Properties predicted by machine learning for real and hypothetical materials:

[ML-r2SCAN+rVV10] monolayer GeS on In(101): unrelaxed work of separation = 0.49 J/m²
[ML-r2SCAN+rVV10] single-layer SnS in contact with TiSe₂: unrelaxed work of separation = 0.35 J/m²
[ML-r2SCAN+rVV10] single-layer HfS₂ in contact with PdBi₂: unrelaxed work of separation = 0.41 J/m²
[ML-r2SCAN+rVV10] single-layer PtSe₂ in contact with Sc (0001): unrelaxed work of separation = 3.81 J/m²
[ML-r2SCAN+rVV10] monolayer HfS2 on As(01-12): unrelaxed work of separation = 0.34 J/m²
[ML-r2SCAN+rVV10] monolayer ZrNCl on IrTe2: unrelaxed work of separation = 0.22 J/m²
[ML-r2SCAN+rVV10] single-layer ZrS₂ in contact with CoSi₂ (110): unrelaxed work of separation = 0.78 J/m²
[ML-r2SCAN+rVV10] single-layer h-BN in contact with Sb (0001): unrelaxed work of separation = 0.23 J/m²
[ML-r2SCAN+rVV10] monolayer ZrSe2 on TaN(110): unrelaxed work of separation = 1.82 J/m²
[ML-r2SCAN+rVV10] monolayer MoTe2 on HfSiS: unrelaxed work of separation = 0.32 J/m²
[ML-r2SCAN+rVV10] monolayer PbI2 on Ti2CCl2: unrelaxed work of separation = 0.19 J/m²
[ML-r2SCAN+rVV10] single-layer MoS₂ in contact with Ni (100): unrelaxed work of separation = 1.78 J/m²
[ML-r2SCAN+rVV10] single-layer PtTe₂ in contact with ZrSiSe: unrelaxed work of separation = 0.32 J/m²
[ML-r2SCAN+rVV10] monolayer SnO on Sn(101): unrelaxed work of separation = 0.34 J/m²
[ML-r2SCAN+rVV10] single-layer InSe in contact with Bi (0001): unrelaxed work of separation = 0.25 J/m²
[ML-r2SCAN+rVV10] single-layer MoSe₂ in contact with TiTe₂: unrelaxed work of separation = 0.28 J/m²
[ML-r2SCAN+rVV10] single-layer TiS₃ in contact with NbS₂: unrelaxed work of separation = 0.31 J/m²
[ML-r2SCAN+rVV10] single-layer BiOBr in contact with Cr (100): unrelaxed work of separation = 1.18 J/m²
[ML-r2SCAN+rVV10] single-layer HfS₂ in contact with HfN (100): unrelaxed work of separation = 1.98 J/m²
[ML-r2SCAN+rVV10] single-layer BiOBr in contact with Ru (112̄0): unrelaxed work of separation = 0.82 J/m²
[ML-r2SCAN+rVV10] monolayer SnSe2 on CoSi2(110): unrelaxed work of separation = 3.51 J/m²
[ML-r2SCAN+rVV10] single-layer SnS₂ in contact with Re (0001): unrelaxed work of separation = 6.51 J/m²
[ML-r2SCAN+rVV10] monolayer BiOI on TiTe2: unrelaxed work of separation = 0.22 J/m²
[ML-r2SCAN+rVV10] monolayer WS2 on Ag(111): unrelaxed work of separation = 0.63 J/m²
[ML-r2SCAN+rVV10] single-layer SnSe in contact with Rh (111): unrelaxed work of separation = 2.00 J/m²
[ML-r2SCAN+rVV10] single-layer ZrSe₂ in contact with Hf (0001): unrelaxed work of separation = 2.40 J/m²
[ML-r2SCAN+rVV10] single-layer WSe₂ in contact with TiN (100): unrelaxed work of separation = 0.64 J/m²
[ML-r2SCAN+rVV10] single-layer SnO in contact with Ca₂N: unrelaxed work of separation = 1.30 J/m²
[ML-r2SCAN+rVV10] single-layer SnS in contact with TaN (100): unrelaxed work of separation = 2.64 J/m²
[ML-r2SCAN+rVV10] monolayer BiOBr on ZrTe2: unrelaxed work of separation = 0.21 J/m²
[ML-r2SCAN+rVV10] monolayer WSe2 on Y(0001): unrelaxed work of separation = 1.82 J/m²